Ti<sub>13</sub>BSb<sub>6</sub>C [#132] by ML-r²SCAN -> Young modulus 164 GPa